Estimates from a network trained on simulations for materials that may not exist (not calculations):

We ran ML-r²SCAN with HSE06 band edges on a RuGa contact on GaN(0001) (remark: this method failed a lab check) and found that its n-SBH is 1.02 eV.

We ran ML-r²SCAN with HSE06 band edges on a RhSn contact on AlGaN2(000-1) (remark: this method failed a lab check) and found that its n-SBH is 2.63 eV.

We ran ML-r²SCAN with HSE06 band edges on a La2Ni3 contact on AlP(001) (remark: this method failed a lab check) and found that its n-SBH is 0.36 eV.

We ran ML-r²SCAN with HSE06 band edges on an YNi3 contact on Si(110), with interfacial Sb (remark: this method failed a lab check) and found that its n-SBH is 0.35 eV.

We ran ML-r²SCAN with HSE06 band edges on a TaPd2 contact on AlGaSb2(110) (remark: this method failed a lab check) and found that its n-SBH is 0.44 eV.

We ran ML-r²SCAN with HSE06 band edges on a RuGa contact on AlN(10-10) (remark: this method failed a lab check) and found that its n-SBH is 2.88 eV.

We ran ML-r²SCAN with HSE06 band edges on a PdPb2 contact on AlGaN2(0001) (remark: this method failed a lab check) and found that its n-SBH is 1.51 eV.

When an Au3Cu contact on GaN(000-1) is calculated with ML-r²SCAN with HSE06 band edges (remark: this method failed a lab check), the n-SBH is 2.29 eV.

When YPd3 on c-BN(001) is calculated with ML-r²SCAN with HSE06 band edges (remark: this method failed a lab check), the n-SBH is 3.67 eV.

When a ScRh contact on BAs(001) is calculated with ML-r²SCAN with HSE06 band edges (remark: this method failed a lab check), the n-SBH is 1.10 eV.

We ran ML-r²SCAN with HSE06 band edges on a TiAl contact on β-Ga2O3(100) (remark: this method failed a lab check) and found that its n-SBH is 0.01 eV.

We ran ML-r²SCAN with HSE06 band edges on a CoSb contact on AlGaSb2(001) (remark: this method failed a lab check) and found that its n-SBH is 0.56 eV.

We ran ML-r²SCAN with HSE06 band edges on an YCu5 contact on InAs(001) (remark: this method failed a lab check) and found that its n-SBH is -0.61 eV.

When a V5Si3 contact on GaN(000-1) is calculated with ML-r²SCAN with HSE06 band edges (remark: this method failed a lab check), the n-SBH is 0.61 eV.

We ran ML-r²SCAN with HSE06 band edges on an AuPb2 contact on Ge(110) (remark: this method failed a lab check) and found that its n-SBH is 0.68 eV.

When a NbGe2 contact on β-Ga2O3(-201) is calculated with ML-r²SCAN with HSE06 band edges (remark: this method failed a lab check), the n-SBH is 0.35 eV.

We ran ML-r²SCAN with HSE06 band edges on a NbGa3 contact on GaSb(001) (remark: this method failed a lab check) and found that its n-SBH is 0.41 eV.

When a ScIn3 contact on β-Ga2O3(001) is calculated with ML-r²SCAN with HSE06 band edges (remark: this method failed a lab check), the n-SBH is -0.07 eV.

We ran ML-r²SCAN with HSE06 band edges on a CoGa contact on AlSb(001) (remark: this method failed a lab check) and found that its n-SBH is 0.99 eV.

We ran ML-r²SCAN with HSE06 band edges on a HfMo2 contact on In2AsP(001) (remark: this method failed a lab check) and found that its n-SBH is -0.06 eV.

When a ZrW2 contact on 3C-SiC(001) is calculated with ML-r²SCAN with HSE06 band edges (remark: this method failed a lab check), the n-SBH is 0.43 eV.

We ran ML-r²SCAN with HSE06 band edges on a CaMg2 contact on 6H-SiC(000-1) (remark: this method failed a lab check) and found that its n-SBH is 1.86 eV.

When a V4As3 contact on Si(110) is calculated with ML-r²SCAN with HSE06 band edges (remark: this method failed a lab check), the n-SBH is 0.51 eV.

When a PtCoO2 contact on Si(111), with interfacial Bi is calculated with ML-r²SCAN with HSE06 band edges (remark: this method failed a lab check), the n-SBH is 0.22 eV.

When an YGe contact on ZnO(000-1) is calculated with ML-r²SCAN with HSE06 band edges (remark: this method failed a lab check), the n-SBH is 0.02 eV.

When a TiIr contact on GaN(10-10) is calculated with ML-r²SCAN with HSE06 band edges (remark: this method failed a lab check), the n-SBH is 0.67 eV.

When an YTe contact on GaAs(001) is calculated with ML-r²SCAN with HSE06 band edges (remark: this method failed a lab check), the n-SBH is 0.51 eV.

When a Ni3B contact on Si(111) is calculated with ML-r²SCAN with HSE06 band edges (remark: this method failed a lab check), the n-SBH is 0.57 eV.

We ran ML-r²SCAN with HSE06 band edges on a Ti5Ge3 contact on SiGe(001) (remark: this method failed a lab check) and found that its n-SBH is 0.58 eV.

We ran ML-r²SCAN with HSE06 band edges on a Cd contact on AlGaN2(000-1) (remark: this method failed a lab check) and found that its n-SBH is 2.98 eV.

We ran ML-r²SCAN with HSE06 band edges on a ZrSi2 contact on AlGaN2(10-10) (remark: this method failed a lab check) and found that its n-SBH is 1.49 eV.

We ran ML-r²SCAN with HSE06 band edges on a ScNi2 contact on β-Ga2O3(100) (remark: this method failed a lab check) and found that its n-SBH is 0.09 eV.